Neural-network predictions for known or invented materials.

orthorhombic Al₃BO₆ (Pnma), at 300 K
functional: ML-r²SCAN+U
isotopically pure κph: 17.8 W/(m K)